Estimates, from a fitted model

Columns: ML-estimated band gap energy [eV]; ML-estimated Debye θ [K]; ML-estimated formation energy [eV/atom]; ML-estimated ε_∞; ML-estimated nanoindentation hardness [GPa]
Gd1.22As0.78S3: 2.1 260 -1.48 7.3 2.32
ordered Cd0.5Hg1.5SCl2: 2.7 139 -0.76 4.4 0.52
Ba3SmP3O12: 6.8 383 -3.30 3.0 4.54
TlBiAs2Se6: 1.0 161 -0.23 13 0.90
Bi11.9Sb0.1GeO20: 3.2 243 -1.34 5.8 3.62
P2Te2Se: 1.2 201 -0.01 24 1.74
Ti0.1Sn0.9HC2O3: 2.8 256 -0.99 3.6 2.49
Ba4Bi3S8Cl: 1.4 209 -1.47 7.2 1.25
K2.7Rb0.3P: 1.0 212 -0.40 5.7 0.77
Ta2FeRb2F15: 4.0 213 -3.22 2.1 1.95
Sn3Zn6Mg2Cs2Se15: 2.0 197 -0.88 5.6 2.21
Ca2Cr2Si4C0.92Sr0.08O16: 3.8 579 -2.83 2.9 8.2
Cd0.96Hg0.04Se: 1.5 180 -0.71 6.3 0.82
Ga1.08Sb0.92S0.3: 0.74 263 -0.33 13 3.97
Ge0.76Sn0.24S: 1.4 250 -0.40 12 1.23
BiGdNa3TeBr7: 2.0 151 -1.48 4.4 0.72
Cs2Cd0.95Cu0.05Cl4: 3.9 140 -1.93 2.7 0.72
LaPS4: 3.6 269 -1.34 5.4 2.18
K2NiGe2O6: 3.8 368 -1.91 2.8 4.15
Hg0.02Cd0.98Te: 1.4 158 -0.50 7.3 0.61
FeTe0.86O0.14: 0.52 190 -0.25 12 2.04
CsSm0.7Lu0.3GeSe4: 2.1 162 -1.32 5.5 2.03
HfSe2.88S0.12: 1.1 205 -1.22 9 2.18
LiAl0.5In0.5S2: 3.9 337 -1.30 4.2 2.29
AlMg2SrN3: 3.3 568 -1.11 4.6 9.3
Cr0.5GaNaO8S1.5: 3.0 416 -1.80 2.9 4.42
Ce3Ta3CoH2O14: 2.6 386 -3.01 4.3 7.9
Zn2Si0.01P0.99: 1.3 320 -0.25 13 3.49
Li0.85Na0.15SnN: 1.6 341 -0.31 7.4 4.36
Cs2Na0.9Ag0.1BiCl6: 3.0 170 -1.75 3.2 0.84
WMg2SeO7 (P2_1): 4.5 369 -2.23 3.3 5.7
Na2As3Ti3Cd2Cl9: 1.6 207 -1.39 5.1 1.49